ML-DFT-r2SCAN gives Sr2ZnIn (space group Cm) a solar-weighted absorptance of an optically thick sample of 40 %.
ML-DFT-r2SCAN predicts that Mg17GaMn11 (space group Cm) has a Young's modulus of elasticity of 80 GPa.